Estimated by a model fitted to DFT

Pnma Nb2C(100) on Pm-3m SrMg(110)
functional: estimated r2SCAN+rVV10
separation work: 2.1 J/m²

K₂SO₄(001) (Pnma)/BaMg₂Sb₂(101̄1) (P3̄m1) junction
functional: estimated r2SCAN+rVV10
separation work: 0.4 J/m²

P63/mmc Ti2AlC(0001) on I41/a SrZnF4(001)
functional: estimated r2SCAN+rVV10
remark: this method failed a lab check: work of separation
separation work: 2.6 J/m²

Rh(111)/N-terminated Ta₂N(112̄1) interface
functional: estimated r2SCAN+rVV10
remark: this method has passed no lab check, and failed one on pairs that react
ideal work of separation (W_sep): 3.5 J/m²

Ti₂O(101̄0) (P3̄m1)/Ca₃BiN(100) (Pm3̄m) junction
functional: estimated r2SCAN+rVV10
remark: this method failed a lab check: work of separation
separation work: 2.2 J/m²

In(110) (I4/mmm)/PrHg(111) (Pm3̄m) junction
functional: estimated r2SCAN+rVV10
separation work: 1.9 J/m²

TeO₂(110) (P4₁2₁2)/Bi₂Te₃(0001) (R3̄m) junction
functional: estimated r2SCAN+rVV10
separation work: 0.2 J/m²

SrPd₂(111) (Fd3̄m)/Zr₂N₂S(0001) (P6₃/mmc) junction
functional: estimated r2SCAN+rVV10
remark: this method failed a lab check: work of separation
separation work: 1.6 J/m²

W(100) (Im3̄m)/Hg₃S₂Cl₂(100) (I2₁3) junction
functional: estimated r2SCAN+rVV10
remark: this method failed a lab check: work of separation
separation work: 3.4 J/m²

PtGe₂(010) (Pnnm)/Cr₃C₂(001) (Pnma) junction
functional: estimated r2SCAN+rVV10
separation work: 3.1 J/m²

Dy(101̄0) (P6₃/mmc)/Th₃N₄(0001) (R3̄m) junction
functional: estimated r2SCAN+rVV10
remark: this method failed a lab check: work of separation
separation work: 1.9 J/m²

TaTe₄(100) (P4/mcc)/Zr₂Si(001) (I4/mcm) junction
functional: estimated r2SCAN+rVV10
separation work: 2.9 J/m²

P3121 AlPO4(0001) on Pnma SrCaSi(001)
functional: estimated r2SCAN+rVV10
separation work: 2.2 J/m²

RuAl(100) (Pm3̄m)/CoPt(001) (P4/mmm) junction
functional: estimated r2SCAN+rVV10
separation work: 4.4 J/m²

YSF(0001) (P6₃/mmc)/CaZn₂As₂(0001) (P3̄m1) junction
functional: estimated r2SCAN+rVV10
separation work: 0.8 J/m²

P42/mnm MnF2(100) on P3221 SiO2(10-11)
functional: estimated r2SCAN+rVV10
separation work: 1.8 J/m²